Surrogate-model predictions

Formula; Space group; System; Theory; Result
CuAu-I ordered InGaAs2; P-4m2; Al on In's site next to interstitial K, an ordered alloy; ML-HSE06; binding energy in the neutral charge state -0.03 eV
ZnTe; F-43m; Re on Zn's site next to interstitial Cr; ML-estimated HSE06; binding energy with the Fermi level at the valence band's top -0.24 eV
4H-SiC; -; Cl_C substitutional defect with Sc substituting for Si as its nearest neighbour; ML-predicted HSE06; binding energy of the pair in charge state +2 2.28 eV
diamond-cubic Ge; Fd-3m; P on Ge's site next to interstitial Li; estimated HSE06; binding energy at E_F = the valence band's top -0.38 eV
corundum (Al2O3); -; Sc on Al's site next to interstitial Na; ML-HSE06; neutral binding energy 0.97 eV
rhombohedral LaAlO3; -; sodium replacing a lanthanum atom beside lutetium replacing a lanthanum atom; ML-HSE06; pair binding energy (Lu_La(+1) + Na_La(+1) → Lu_La–Na_La(+2)) 0.16 eV
low quartz (SiO2); -; S_O substitutional defect and Te at a site normally held by O side by side; surrogate HSE06; neutral-state association energy 0.39 eV
wurtzite ZnO; -; Mn occupying one Zn site as a nearest neighbour of the S-on-O substitution; ML-estimated HSE06; binding energy for Mn_Zn(+1) + S_O(0) → Mn_Zn–S_O(+1) 0.3 eV
zinc-blende InP; F-43m; one Sn atom in place of a host In atom adjacent to one Sc atom in place of a host In atom; surrogate HSE06; binding energy evaluated at the conduction band's bottom -0.01 eV
quartz-type GeO2; -; K substituting for Ge adjacent to a vacancy left by a missing Ge atom; ML-predicted HSE06; binding energy (positive if they attract) (K_Ge(0) + v_Ge(0) → K_Ge–v_Ge(0)) 4.28 eV
rutile SnO2; P42/mnm; B_Sn substitutional defect directly beside the Mn_Sn substitutional defect; surrogate HSE06; binding energy (positive if they attract) (between neutral defects) 1 eV
monoclinic HfO2; -; nearest-neighbor pair of a nitrogen interstitial and an extra, interstitial iron atom; estimated HSE06; binding energy of the pair in charge state -1 1.17 eV
hexagonal GaN; -; Mg_Ga-Y_Ga pair; surrogate HSE06; binding energy (positive if they attract) (Mg_Ga(0) + Y_Ga(0) → Mg_Ga–Y_Ga(0)) 0.08 eV
diamond cubic Si; Fd-3m; Br on Si's site next to Pd on Si's site; ML-predicted HSE06; binding energy associated with Br_Si(+1) + Pd_Si(0) → Br_Si–Pd_Si(+1) 1.62 eV
cubic Sc2O3; -; Be at a Sc site next to a W atom occupying a Sc site; surrogate HSE06; fixed-charge binding energy for Be_Sc(-1) + W_Sc(+2) → Be_Sc–W_Sc(+1) 0.97 eV
tetragonal strontium titanium oxide; I4/mcm, #140; vanadium interstitial complexed with Mn substituting for Sr; estimated HSE06; E_b ((Mn_Sr–vanadium_i)⁺³ from Mn_Sr⁰ + vanadium_i⁺³, energy released on pairing) 0.78 eV
monoclinic Ga2O3; -; first-neighbour pair formed by a single Ni interstitial and P occupying one O site; ML-HSE06; defect-pair binding energy for P_O(+3) + Ni_i(+2) → P_O–Ni_i(+5) -1.19 eV
Hf0.5Zr0.5O2 in hafnia's polar orthorhombic form, with Hf and Zr in alternate (001) planes; -; Re at a Hf site next to Zn substituting for Hf; ML-predicted HSE06; fixed-charge binding energy (q = -5) -0.55 eV
zinc-blende GaAs; F-43m; In atom occupying a Ga site paired with a Mn interstitial; estimated HSE06; pair binding energy at total charge 0 0.07 eV
orthorhombic Si2N2O; -; Hf on Si's site next to Se on O's site; estimated HSE06; complex binding energy for total charge +1 0.65 eV
diamond; -; Cl_C-S_C pair; ML-predicted HSE06; pair binding energy for a Fermi level at the conduction band's bottom 4.9 eV
MgO; Fm-3m; B on Mg's site next to interstitial F; ML-HSE06; neutral binding energy 6.21 eV
ceria (CeO2); Fm-3m; complex of La on the Ce sublattice and substitutional C on the Ce site at nearest-neighbour separation; estimated HSE06; pair binding energy at total charge -1 0.64 eV
beta-Si3N4; P63/m; Ca in place of one Si atom paired with a Si atom occupying a N site; surrogate HSE06; charge-neutral pair binding energy 5.31 eV
bixbyite In2O3; Ia-3; I_O-V_O pair; ML-estimated HSE06; binding energy when E_F lies at the conduction band's bottom 0.38 eV
monoclinic ZrO2; -; Mn replacing a Zr atom paired with Mo replacing a Zr atom; estimated HSE06; fixed-charge binding energy for Mn_Zr(-2) + Mo_Zr(-1) → Mn_Zr–Mo_Zr(-3) -0.2 eV
cubic Y2O3; -; Zn-on-Y substitution immediately neighbouring Hf at a site normally held by Y; estimated HSE06; binding energy of the +2 complex 0.08 eV
zinc-blende ZnSe; -; C_Zn-N_Se complex; estimated HSE06; binding energy of the pair in charge state -1 0.84 eV
zinc-blende GaSb; -; iron replacing a gallium atom paired with magnesium in place of one gallium atom; ML-HSE06; energy lowering upon pairing, Fe_Ga(-1) + Mg_Ga(-1) + 2 h⁺ → Fe_Ga–Mg_Ga(0) 0.03 eV
2H-AlN; -; Zn substituting for Al next to interstitial N; ML-predicted HSE06; binding energy (positive if they attract) (between neutral defects) 2.41 eV
crystalline InGaZnO4, with Ga and Zn ordered in rows; -; Ga in place of one Zn atom paired with interstitial Na; ML-estimated HSE06; binding energy (Fermi level at the conduction band's bottom) -0.49 eV
h-BN; -; Y on B's site next to Zr on B's site; estimated HSE06; binding energy (positive if they attract) (Fermi level at the conduction band's bottom) 0.93 eV